Cd2Zn2PSeSBr [Pc]
functional: ML-r2SCAN meta-GGA
effective mass of a hole (m*_h): 0.71 m_e

sodium indium neptunium chloride (Na2InNpCl8) [P1]
functional: ML-r2SCAN+rVV10
effective mass of a hole (m*_h): 34 m_e

H32C28S5N10 [P1]
functional: ML-r2SCAN+rVV10
effective mass of a hole (m*_h): 10.8 m_e

Yb4Ni3Au2F24 [P-1]
functional: ML-r2SCAN+U
effective mass of a hole (m*_h): 19.3 m_e